Surrogate-model predictions

Crystal & Theory & Remark & Work of separation W$_{sep}$ [J m⁻²] \\
\hline
Li$_3$Sb(100) [Fm$\bar{3}$m] on Y$_2$Ge$_2$O$_7$(001) [P4$_3$2$_1$2] & estimated r2SCAN+rVV10 & - & 1.51 \\
film of Cu(111) on HfO$_2$(110) (polar orthorhombic hafnia structure) & estimated r2SCAN+rVV10 & this method failed a lab check: a work of adhesion's change between two substrates & 1.36 \\
SrHfO$_3$(001) [Pnma] on CsPbBr$_3$(110) [Pm$\bar{3}$m] & estimated r2SCAN+rVV10 & - & 0.97 \\
P-3m1 La2O2Se(0001) on I4/mmm Ba2ZrO4(001) & estimated r2SCAN+rVV10 & - & 0.62 \\
MgPd(111) [Pm$\bar{3}$m] on WSi$_2$(001) [I4/mmm] & estimated r2SCAN+rVV10 & - & 3.4 \\
BiSe$_2$(100) [C2/m] on NaInSe$_2$(10$\bar{1}$4) [R$\bar{3}$m] & estimated r2SCAN+rVV10 & - & 0.51 \\
HfMo$_2$(111) [Fd$\bar{3}$m] on TiW(110) [Fd$\bar{3}$m] [bcc (110)] & estimated r2SCAN+rVV10 & - & 5.1 \\
CdBr$_2$(0001) [P6$_3$mc] on YCuS$_2$(001) [Pnma] & estimated r2SCAN+rVV10 & - & 0.22 \\
ZrSiSe(001) [P4/nmm] on LaPb$_3$(110) [Pm$\bar{3}$m] & estimated r2SCAN+rVV10 & - & 0.83 \\
film of Co(0001) on MoN(10$\bar{1}$0) (δ-MoN structure) & estimated r2SCAN+rVV10 & this method has passed no lab check, and failed one on pairs that react & 3.08 \\
Im-3m W(110) on Cmcm BaZnOS(110) & estimated r2SCAN+rVV10 & this method failed a lab check: work of separation & 1.99 \\
YSi$_2$(11$\bar{2}$0) [P6/mmm] on InOF(011) [Fddd] & estimated r2SCAN+rVV10 & this method failed a lab check: work of separation & 1.06 \\
film of Ta(110) on Al-ended Nb$_2$AlC(0001) (211 MAX structure) & estimated r2SCAN+rVV10 & this method has passed no lab check, and failed one on pairs that react & 4.4 \\
Hf$_3$AlN(001) [Cmcm] on Mo$_5$Si$_3$(101) [I4/mcm] & estimated r2SCAN+rVV10 & - & 4.27 \\
TaSb$_2$(001) [C2/m] on Bi$_2$O$_2$Te(112) [I4/mmm] & estimated r2SCAN+rVV10 & this method failed a lab check: work of separation & 1.99 \\
Ti$_3$InN(100) [Pm$\bar{3}$m] on ZrC(100) [Fm$\bar{3}$m] & estimated r2SCAN+rVV10 & - & 2.71 \\
Ni(001) on RuB2(110) (ruthenium diboride structure) & estimated r2SCAN+rVV10 & this method has passed no lab check, and failed one on pairs that react & 4.52 \\
film of Sb(0001) on V-ended V$_3$Si(001) (A15 structure) & estimated r2SCAN+rVV10 & this method has passed no lab check, and failed one on pairs that react & 2.2 \\
Pd(111) [Fm$\bar{3}$m] on SrGeTeO$_6$(11$\bar{2}$2) [P312] & estimated r2SCAN+rVV10 & this method failed a lab check: work of separation & 1.2 \\
Ga$_4$GeO$_8$(001) [C2/m] on AlInAs$_2$(001) [P$\bar{4}$m2] [zincblende (100)] & estimated r2SCAN+rVV10 & - & 0.76 \\
NbRu(101) [P4/mmm] on Sr$_3$V$_2$O$_8$(01$\bar{1}$2) [R$\bar{3}$m] & estimated r2SCAN+rVV10 & this method failed a lab check: work of separation & 1.72 \\
GaN(10$\bar{1}$0) [P6$_3$mc] on RbNdO$_2$(10$\bar{1}$4) [R$\bar{3}$m] & estimated r2SCAN+rVV10 & - & 0.95 \\
Sn(110) [I4$_1$/amd] on InSbS$_3$(001) [Pnma] & estimated r2SCAN+rVV10 & this method failed a lab check: work of separation & 0.52 \\
Ba(110) on CaF2(110) (fluorite structure) & estimated r2SCAN+rVV10 & this method failed a lab check: a work of adhesion's change between two substrates & 0.44 \\